Rough figures, taken from calculations and perturbed at random

At the approximate DFT-HSE06 level, migration of the N_O–V_O pair in tetragonal OSn (1- charge state) (remark: In r2SCAN, at the highest saddle, a mostly filled level lies 0.15 eV above the host's conduction edge, so with that method's gap the defect may not hold this charge there) shows an Em in the (0 0 1) plane of 1.64 eV.

At the approximate DFT-HSE06 level, the complex formed by an interstitial H atom and a substitutional Nb impurity at the Hf site (Hᵢ–Nb_Hf) in m-HfO₂ shows a transition level ε(0/+1) measured from the VBM of 3.21 eV.

At the approximate DFT-HSE06 level, N on O's site in monoclinic ZrO2 (P21/c) shows a transition level ε(-1/+2) measured from the VBM of 1.86 eV.

At the approximate DFT-HSE06 level, the complex formed by a Mg monovacancy and a substitutional B impurity at the Mg site (VMg–BMg) in rock-salt MgO (remark: at or just beyond a band edge in HSE06) shows a transition level ε(-3/-1) measured down from the CBM of -0.34 eV.

According to approximate DFT-HSE06, the complex formed by a S monovacancy and a substitutional N impurity at the S site (VS–NS) in 2H-S₂W (P6₃/mmc) has a transition level ε(0/+1) measured from the VBM of 0.54 eV.

At the approximate DFT-HSE06 level, the complex formed by an interstitial H atom and a substitutional In impurity at the Ga site (Hᵢ–In_Ga) in zinc-blende AsGa shows a binding energy of the complex for In_Ga (q = 0) + Hᵢ (q = +1) ⇌ (In_Ga-Hᵢ) (q = +1) (> 0 is attractive) of 0 eV.

At the approximate DFT-HSE06 level, the complex formed by a substitutional N impurity at the C site and a substitutional B impurity at the C site (NC–BC) in 3C-CSi (F4̄3m) shows a transition level ε(0/+1) measured from the VBM of 0.64 eV.

According to approximate DFT-HSE06, the complex formed by an interstitial H atom and a Cu monovacancy (Hᵢ–V_Cu) in Cu₂O (Pn3̄m) has a binding energy of the complex for V_Cu (q = -1) + Hᵢ (q = +1) ⇌ (V_Cu-Hᵢ) (q = 0) (> 0 is attractive) of 2.54 eV.